Surrogate-model predictions

## zinc-blende InP, Cu on In's site next to Sc on In's site
ML-predicted HSE06 results
binding energy when E_F lies at the valence band's top: 0.05 eV

## sapphire (Al2O3), first-neighbour pair formed by substitutional Nb on the Al site and Zr occupying one Al site
surrogate HSE06 results
binding energy (positive if they attract) (between neutral defects): 1.24 eV

## zinc-blende AlAs, complex of a F atom occupying an As site and Li replacing an Al atom
ML-HSE06 results
binding energy (positive if they attract) (F_As(0) + Li_Al(-2) → F_As–Li_Al(-2)): 1.24 eV

## rutile TiO2 (space group P42/mnm), Ga on Ti's site next to Sn on Ti's site
ML-predicted HSE06 results
association energy for Ga_Ti(0) + Sn_Ti(0) → Ga_Ti–Sn_Ti(0): -0.02 eV

## hexagonal La2O3, Al occupying one La site next to C occupying one O site
ML-estimated HSE06 results
binding energy with the Fermi level at mid-gap: 1.84 eV

## CuAu-I ordered InGaAs2 (space group P-4m2), Mn at a site normally held by Ga with the Ga monovacancy as its nearest neighbour, an ordered alloy
estimated HSE06 results
energy released by the reaction Mn_Ga(-1) + v_Ga(-1) → Mn_Ga–v_Ga(-2): 0.05 eV

## beta-Ga2O3 (space group C2/m), In on Ga's site next to Zn on Ga's site
ML-HSE06 results
binding energy (positive if they attract) (Fermi level at mid-gap): 0.02 eV

## wurtzite GaN, F atom occupying a N site beside Ba replacing a Ga atom
surrogate HSE06 results
binding energy with pair and constituents neutral: 3.36 eV

## zinc-blende GaAs, nearest-neighbor pair of a Ca atom occupying a Ga site and Br replacing an As atom
surrogate HSE06 results
binding energy (positive if they attract) (Br_As(0) + Ca_Ga(-1) → Br_As–Ca_Ga(-1)): 0.59 eV

## InGaZnO4 (space group P2/m), Sc-on-In substitution paired with the Ge-on-In substitution at nearest-neighbour distance, an ordered alloy
estimated HSE06 results
binding energy with the Fermi level at the conduction band's bottom: 0.04 eV

## zinc-blende GaP (space group F-43m), N_P substitutional defect next to B substituting for Ga
ML-estimated HSE06 results
binding energy (Fermi level at mid-gap): -0.33 eV

## bulk 2H-MoS2, W_Mo-N_i complex
estimated HSE06 results
energy lowering upon pairing, W_Mo(0) + N_i(-1) → W_Mo–N_i(-1): 0.07 eV

## 3C-SiC, single As atom replacing Si immediately neighbouring P at a site normally held by C
surrogate HSE06 results
binding energy when E_F lies at the valence band's top: -0.56 eV

## hexagonal BN, Ti on the B sublattice paired with a single Cl interstitial at nearest-neighbour distance
surrogate HSE06 results
binding energy in the neutral charge state: 2.12 eV

## monoclinic HfO2, Ba_Hf-Sr_Hf pair
ML-predicted HSE06 results
binding energy when E_F lies at mid-gap: -0.38 eV

## zinc-blende GaSb, Cu_i-Ga_i complex
ML-predicted HSE06 results
binding energy when E_F lies at mid-gap: 0.04 eV

## monoclinic ZrO2, W_Zr substitutional defect immediately neighbouring N substituting for O
estimated HSE06 results
pair binding energy for a Fermi level at mid-gap: 1.28 eV

## wurtzite AlN (space group P63mc), Li_Al-N_Al complex
surrogate HSE06 results
complex binding energy for total charge +1: 2.05 eV

## bixbyite In2O3 (space group Ia-3), oxygen atom at an interstitial site beside tellurium at an oxygen site
ML-HSE06 results
binding energy (Fermi level at mid-gap): 1.71 eV

## litharge-type SnO, Be_Sn-Na_Sn pair
estimated HSE06 results
binding energy (positive if they attract) (Be_Sn(0) + Na_Sn(-1) → Be_Sn–Na_Sn(-1)): 0.36 eV

## α-germanium, interstitial vanadium atom adjacent to a N substitutional
ML-HSE results
binding energy (positive if they attract) (N_Ge(0) + vanadium_i(+1) → N_Ge–vanadium_i(+1)): 1.72 eV

## Hf0.5Zr0.5O2 in hafnia's polar orthorhombic form, with Hf and Zr in alternate (001) planes, one Ge atom in place of a host Zr atom and Al occupying one Hf site on neighbouring sites
ML-HSE06 results
fixed-charge binding energy (q = -3): 0.08 eV

## hafnon, HfSiO4, complex of a Fe atom occupying a Si site and a H_i interstitial
surrogate HSE06 results
fixed-charge binding energy for Fe_Si(-2) + H_i(+1) → Fe_Si–H_i(-1): 1.93 eV

## rhombohedral perovskite LaAlO3, molybdenum atom occupying a lanthanum site beside gallium at an aluminum site
ML-predicted HSE06 results
binding energy, neutral complex from neutral partners: 0.05 eV